Surrogate-model predictions

Q: What does ML-r²SCAN+rVV10 give for orthorhombic HfSi(001) on a monoclinic TiO(001) substrate?
A: The work of separation is 2.3 J/m^2.

Q: What does ML-r²SCAN+rVV10 give for tetragonal Nb5Si3(101) on an orthorhombic Si2N2O(100) substrate (remark: this method failed a lab check: work of separation)?
A: The work of separation is 3.38 J/m^2.

Q: What does ML-r²SCAN+rVV10 give for L12-ordered CuAu3(111) on a cubic SiC2N4(111) substrate (remark: this method failed a lab check: work of separation)?
A: The work of separation is 0.81 J/m^2.

Q: What does ML-r²SCAN+rVV10 give for trigonal ZrS2(0001) on a tetragonal Ca3BN3(110) substrate?
A: The work of separation is 0.67 J/m^2.

Task: estimate the ML-r²SCAN+rVV10 result for Rh(001) bonded to Ga-terminated 211 MAX-type Ti2GaC(0001) (remark: this method has passed no lab check, and failed one on pairs that react).
Answer: work of separation 4.98 J/m^2

Q: What does ML-r²SCAN+rVV10 give for P4/mmm TiAlN2(001) [rock salt (100)] on C2/m Zn2V2O7(021) (remark: this method failed a lab check: work of separation)?
A: The work of separation is 1.74 J/m^2.

Q: What does ML-r²SCAN+rVV10 give for Ru(0001) bonded to CrB-type TaB(101) (remark: this method has passed no lab check, and failed one on pairs that react)?
A: The work of separation is 4.63 J/m^2.

Task: estimate the ML-r²SCAN+rVV10 result for P4/nmm CuMnAs(001) on Cmcm ScGe2(001).
Answer: work of separation 2.72 J/m^2

Q: What does ML-r²SCAN+rVV10 give for β-Co(100) on a rutile-type IrO2(110) substrate?
A: The work of separation is 2.98 J/m^2.

Q: What does ML-r²SCAN+rVV10 give for C49 ZrSi2(021) on a rhombohedral Ge4As2Te7(0001) substrate (remark: this method failed a lab check: work of separation)?
A: The work of separation is 0.71 J/m^2.

Q: What does ML-r²SCAN+rVV10 give for tetragonal FePt(001) on a cubic Cu3Au(111) substrate?
A: The work of separation is 3.4 J/m^2.

Q: What does ML-r²SCAN+rVV10 give for cubic Rb2Te(111) on a trigonal Hf2N2S(0001) substrate?
A: The work of separation is 0.44 J/m^2.